Machine-learning estimates, not calculations

When Fm-3m Co2MnSn(111) on P2/c InTaO4(010) is calculated with ML-predicted r2SCAN+rVV10 (remark: this method failed a lab check: work of separation), the W_sep is 1.88 J m⁻².
When SiTe₂(0001)/Pt₂Si₃(0001) is calculated with ML-predicted r2SCAN+rVV10, the W_sep is 1.97 J m⁻².
We ran ML-predicted r2SCAN+rVV10 on Fd-3m Si(111) on R-3 ScCl3(0001) and found that its W_sep is 0.25 J m⁻².
When HfO₂(010) [Pbca]/CdP₂(010) is calculated with ML-predicted r2SCAN+rVV10, the W_sep is 0.71 J m⁻².
We ran ML-predicted r2SCAN+rVV10 on Bi₂Ru₂O₇(111)/CaZn₂P₂(0001) (remark: this method failed a lab check: work of separation) and found that its W_sep is 1.38 J m⁻².
When MoSi₂(001)/IrF₃(101̄1) is calculated with ML-predicted r2SCAN+rVV10 (remark: this method failed a lab check: work of separation), the W_sep is 3.12 J m⁻².
We ran ML-predicted r2SCAN+rVV10 on YNi₂(110)/ScPt(110) and found that its W_sep is 2.98 J m⁻².
We ran ML-predicted r2SCAN+rVV10 on Fm-3m VH2(111) on P4/mmm CoPt(100) and found that its W_sep is 3.87 J m⁻².
When LaB₆(111)/InGaO₃(0001) is calculated with ML-predicted r2SCAN+rVV10 (remark: this method failed a lab check: work of separation), the W_sep is 1.47 J m⁻².
We ran ML-predicted r2SCAN+rVV10 on AlF₃(112̄0)/HgCdO₂(111̄) and found that its W_sep is 0.66 J m⁻².
We ran ML-predicted r2SCAN+rVV10 on Hf(0001)/SrF₂(110) (fluorite structure) (remark: this method failed a lab check: a work of adhesion's change between two substrates) and found that its W_sep is 0.89 J m⁻².
We ran ML-predicted r2SCAN+rVV10 on Ta₄N₅(001)/MgTe₂(100) (remark: this method failed a lab check: work of separation) and found that its W_sep is 1.01 J m⁻².
When MgAg(100)/V₃B₄(001) is calculated with ML-predicted r2SCAN+rVV10, the W_sep is 2.56 J m⁻².
When Pm-3m HoHg(100) on P-3m1 PdTe2(0001) is calculated with ML-predicted r2SCAN+rVV10, the W_sep is 2.71 J m⁻².
We ran ML-predicted r2SCAN+rVV10 on LaCu₂(101̄0)/TaNi₃(010) and found that its W_sep is 3.74 J m⁻².
When Ir(100)/CoSn(101̄0) is calculated with ML-predicted r2SCAN+rVV10, the W_sep is 4.69 J m⁻².